Compound  Symmetry  Case  Theory  Remark  ε(-1/0) − E_v [eV]
Cu2CdSiTe2S2  Fmm2  Sb on Te's site  ML-r2SCAN with HSE06 band edges  further charges may be stable  0.51
monoclinic MgSrP3O2N5  P2_1/c  lithium replacing magnesium (Li_Mg)  ML-r2SCAN with HSE06 band edges  further charges may be stable  1.02
monoclinic GaZnLiSe3  Cm  lithium antisite on the zinc site (Li_Zn)  ML-HSE06  further charges may be stable  0.27
monoclinic Sn2Be2As3P  C2  carbon replacing phosphorus (C_P)  ML-r2SCAN with HSE06 band edges  further charges may be stable  0.02
monoclinic Al7NaO2N6  P2/m  niobium replacing aluminum (Nb_Al)  ML-r2SCAN with HSE06 band edges  further charges may be stable  4.34
orthorhombic ZrCuBiS4  Imma  bismuth-site vacancy (V_Bi)  ML-HSE06  further charges may be stable  0.07
orthorhombic WMg3N4  Pmn2_1  nitrogen-site vacancy (V_N)  ML-r2SCAN with HSE06 band edges  further charges may be stable  3.83
B3 ZnO  -  carbon replacing oxygen (C_O)  ML-DD-RSH-CAM  further charges may be stable  3.37